Properties predicted by machine learning for materials that may not exist.

With ML-r2SCAN+SOC, we obtain for Cs4KRbLa2F12 [P4mm] a spin-splitting coefficient αCB of 0.0762 eV Å.
With ML-r2SCAN+SOC, we obtain for TiHg4As6O13 [R-3m] a spin-splitting coefficient αCB of 0.0000 eV Å.
Calculations on C6H8Cl3NO [P21/c] with ML-r2SCAN+SOC yield a spin-splitting coefficient αCB of 0.0000 eV Å.
With ML-r2SCAN+SOC, we obtain for K2LaGdO4 [P2/m] a spin-splitting coefficient αCB of 0.0000 eV Å.
Calculations on Rb4RuF6 [R-3c] with ML-r2SCAN+SOC yield a spin-splitting coefficient αCB of 0.0000 eV Å.
Calculations on ZnIn2SiN4 [I-42m] with ML-r2SCAN+SOC yield a spin-splitting coefficient αCB of 0.0631 eV Å.
Calculations on ThNpAu2Se2S2 [R-3m] with ML-r2SCAN+SOC yield a spin-splitting coefficient αCB of 0.0000 eV Å.
Calculations on ordered Ge0.625Si0.375 [P-43m] with ML-r2SCAN+SOC yield a spin-splitting coefficient αCB of 0.0183 eV Å.